Output of a DFT surrogate (not simulated directly)

ML-r2SCAN predicts that Ti2Fe2Ag (space group Cmmm) has a ħω_p of 3.90 eV.
ML-HSE06 gives Hg3W2O9 (space group P21/m) (remark: without LO-TO splitting) a maximum zone-center phonon frequency (no LO-TO splitting) of 1003 1/cm.